Estimates for ideal, clean interfaces

RbAgO (110)/CaAgAs (10-10) stack by ML-predicted r2SCAN+rVV10 → work of separation 0.7 J m-2
Ir3Si4 (100)/Al (100) stack by ML-predicted r2SCAN+rVV10 → work of separation 2.72 J m-2